# Estimates from a network trained on simulations for known or invented materials

When Cs₁₄Cd₇GeTeSe₁₅ [P1] (300 K) is calculated with ML-r2SCAN+rVV10, the four-phonon scattering as a percentage of all scattering of heat-carrying phonons is 15.8.

When SrSbCl₇ [P-1] (300 K) is calculated with ML-DFT-r2SCAN, the four-phonon scattering as a percentage of all scattering of heat-carrying phonons is 21.4.

When Zn₅(PO₄)₃F [P6₃/m] (300 K) is calculated with ML-DFT-r2SCAN, the four-phonon scattering as a percentage of all scattering of heat-carrying phonons is 18.6.

We ran ML-r2SCAN+rVV10 on CSe [P21/c] (at 300 K) and found that its four-phonon scattering as a percentage of all scattering of heat-carrying phonons is 17.3.

We ran ML-DFT-r2SCAN on Mn2(Se2O5)(SeO3)2 [Pc] (at 300 K) and found that its four-phonon scattering as a percentage of all scattering of heat-carrying phonons is 15.3.

When LaCuOS [P2₁/c] (300 K) is calculated with ML-DFT-r2SCAN, the four-phonon scattering as a percentage of all scattering of heat-carrying phonons is 17.7.

When MnCl₄ [P2/c] (300 K) is calculated with ML-r2SCAN+rVV10, the four-phonon scattering as a percentage of all scattering of heat-carrying phonons is 12.5.

We ran ML-DFT-r2SCAN on CaLa₂O₄ [Pnma] (300 K) and found that its four-phonon scattering as a percentage of all scattering of heat-carrying phonons is 16.2.